Approximate values from a learned model for real and hypothetical materials (not calculations).

ML-r2SCAN run on B2S (I41/amd), (110) surface finished: surface energy = 1.57 J m-2
ML-r2SCAN run on Hf2Re3Mn (P63/mmc), (10-10) surface finished: surface energy = 2.85 J m-2